Machine-learning estimates, not calculations

{"compound": "Sr(10-11)/Ti2AlN(0001) interface", "method": "surrogate r²SCAN+rVV10", "ideal work of separation (W_sep) [J m-2]": 1.92}
{"compound": "CuPd(110)/Mo5Si3(101) (W5Si3 type) stack", "method": "surrogate r²SCAN+rVV10", "remark": "this method has passed no lab check, and failed one on pairs that react", "separation work [J m-2]": 3.76}
{"compound": "Fe(110)/V-terminated V3Si(111) (A15 type) stack", "method": "surrogate r²SCAN+rVV10", "remark": "this method has passed no lab check, and failed one on pairs that react", "separation work [J m-2]": 4.95}
{"compound": "TiSi2(001) (Cmcm)/ZrRh3(100) interface", "method": "surrogate r²SCAN+rVV10", "ideal work of separation (W_sep) [J m-2]": 4.87}
{"compound": "Aem2 Bi2TeO5(100) on Pm-3m K3OI(100)", "method": "surrogate r²SCAN+rVV10", "ideal work of separation (W_sep) [J m-2]": 1.04}
{"compound": "Mo3Ge(111)/RbAlF4(100) interface", "method": "surrogate r²SCAN+rVV10", "remark": "this method failed a lab check: work of separation", "ideal work of separation (W_sep) [J m-2]": 0.72}
{"compound": "PdTe(10-10)/Ge(110) interface", "method": "surrogate r²SCAN+rVV10", "remark": "this method failed a lab check: work of separation", "ideal work of separation (W_sep) [J m-2]": 1.6}
{"compound": "Pt(111)/NiSi(011) (MnP type) stack", "method": "surrogate r²SCAN+rVV10", "remark": "this method has passed no lab check, and failed one on pairs that react", "separation work [J m-2]": 4.05}
{"compound": "Be(0001) on BN(110) (zinc blende structure)", "method": "surrogate r²SCAN+rVV10", "remark": "this method failed its lab check", "separation work [J m-2]": 1.51}
{"compound": "Fm-3m Rh2P(100) on I41/amd WB(112)", "method": "surrogate r²SCAN+rVV10", "ideal work of separation (W_sep) [J m-2]": 4.85}
{"compound": "LaZn(110)/HoHg(100) interface", "method": "surrogate r²SCAN+rVV10", "ideal work of separation (W_sep) [J m-2]": 2.18}
{"compound": "Pt2Si(112)/HfSe2(0001) interface", "method": "surrogate r²SCAN+rVV10", "remark": "this method failed a lab check: work of separation", "ideal work of separation (W_sep) [J m-2]": 0.55}
{"compound": "Pd20Te7(01-12)/YP(100) interface", "method": "surrogate r²SCAN+rVV10", "ideal work of separation (W_sep) [J m-2]": 1.73}
{"compound": "Ag(100)/AlB2(10-12) interface", "method": "surrogate r²SCAN+rVV10", "ideal work of separation (W_sep) [J m-2]": 1.98}
{"compound": "Pnma SrNbO3(010) on P21/c Ca3WO6(001)", "method": "surrogate r²SCAN+rVV10", "remark": "this method failed a lab check: work of separation", "ideal work of separation (W_sep) [J m-2]": 2.92}
{"compound": "P63/mmc LiO(0001) on Pnma YFeO3(110)", "method": "surrogate r²SCAN+rVV10", "ideal work of separation (W_sep) [J m-2]": 1.62}